Surrogate-model predictions for real and hypothetical materials.

crystal & symmetry & functional & elastic shear modulus [GPa] \\
\hline
Rb$_{2}$CuAuH$_{6}$ & I4/mmm, tetragonal & ML-DFT-r2SCAN & 10 \\
YbTiGe2 & P21/m & ML-DFT-r2SCAN & 54 \\
Zr$_{2}$PtPd & Fm-3m, cubic & ML-DFT-r2SCAN & 26 \\
TiMnCoRh & F-43m & ML-DFT-r2SCAN & 87 \\